{"compound": "Li2CoCu", "space_group": "F-43m", "method": "ML-r²SCAN", "plasma energy [eV]": 5.08}
{"compound": "In0.5Al0.0625Ga0.4375As/Al0.3125Ga0.6875As0.75P0.25, pseudomorphic on InP(001)", "method": "ML-HSE06+SOC", "remark": "this method failed a lab check", "valence band offset of In0.5Al0.0625Ga0.4375As with respect to Al0.3125Ga0.6875As0.75P0.25 [eV]": 0.00}
{"compound": "film of trigonal BiPO4(10-10) on cubic InP(110)", "method": "ML-r2SCAN+rVV10 with HSE06 band edges", "valence band offset of BiPO4 with respect to InP [eV]": -2.59}
{"compound": "Ca2SmSnN", "space_group": "P4/mmm", "system": "neutral nitrogen vacancy defect (Vac_N), N-rich", "method": "ML-r²SCAN", "E_f [eV]": 3.56}
{"compound": "Hg0.1875Cd0.6875Mg0.125Se/Al0.3125Ga0.6875As0.8125Sb0.1875, pseudomorphic on AlP(001)", "method": "ML-HSE06+SOC", "remark": "this method failed a lab check", "valence band offset of Hg0.1875Cd0.6875Mg0.125Se with respect to Al0.3125Ga0.6875As0.8125Sb0.1875 [eV]": -0.77}
{"compound": "SbSeO", "space_group": "P2_1", "method": "ML-r2SCAN and r2SCAN+rVV10", "static k value": 22.1}
{"compound": "MgGa2O4(001) (spinel type)/Ir(111) interface", "method": "ML-r2SCAN+rVV10", "remark": "this method failed a lab check", "work of separation [J/m²]": 1.03}
{"compound": "ZnS0.4375Te0.5625/Ge on Si0.4375Ge0.5625(001)", "method": "ML-HSE06+SOC", "remark": "this method failed a lab check", "conduction band offset of Ge with respect to ZnS0.4375Te0.5625 [eV]": -0.28}
{"compound": "Mn2Th6BCl17", "space_group": "I4/m", "method": "ML-r2SCAN+rVV10", "estimated E_gap [eV]": 0.77}
{"compound": "RbRuBr6", "space_group": "F-43m", "method": "ML-r2SCAN+rVV10", "effective mass of holes [m0]": 1.46}
{"compound": "FeGaO3", "space_group": "C2/c", "method": "ML-HSE06", "static k value": 13.2}
{"compound": "SrEr2Te4", "space_group": "P2/m", "method": "ML-HSE06+SOC", "effective mass of holes [m0]": 0.40}
{"compound": "SiO2-Al2O3-TiO2 glass (molar ratio 75.7:18.3:5.9)", "method": "ML-HSE06", "remark": "a learned potential made the glass", "estimated band gap including tail states [eV]": 4.77}
{"compound": "Ba7PbBi2O2", "space_group": "I4/mmm", "method": "ML-r²SCAN", "plasma energy [eV]": 0.96}
{"compound": "fcc Pt(111)/spinel ZnRh2O4(111)", "method": "ML-r2SCAN+rVV10", "remark": "this method failed a lab check", "work of separation [J/m²]": 2.38}
{"compound": "C12H14CoN4O6", "space_group": "P-1", "method": "ML-r2SCAN+rVV10", "electron effective mass [m0]": 7.7}